ML estimates for real and hypothetical materials

formula	space group	theory	remark	result
Sr2FeAsO6	Fm-3m	ML-r2SCAN+U	-	bulk modulus 177 GPa
MnO2Zn(20-1) slab	#12	ML-r2SCAN meta-GGA	-	valence band maximum below the vacuum level 4.11 eV
amorphous Si0.45S0.38Ga0.17	-	ML-HSE06 hybrid DFT	a learned potential made the glass	predicted band gap excluding tail states 2.22 eV
ordered RbTe0.5Se1.5	#198	ML-r2SCAN+rVV10	without LO-TO splitting	highest phonon wavenumber at q = 0 (without LO–TO splitting) 234 cm-1
ordered BaCuSn0.5Ge0.5AuSe4	#12	ML-r2SCAN and r2SCAN+rVV10	-	ε(0) 15.7
Au(111)/Na2O(111)	-	ML-r2SCAN+rVV10 with HSE06 band edges	-	electron barrier height 2.64 eV
VAsPbO5	Cmcm	ML-r2SCAN+rVV10	-	effective mass of a hole (m*_h) 5.9 m0
O3P3Sb2Te2	#63	ML-r2SCAN meta-GGA	-	shear modulus μ 11.7 GPa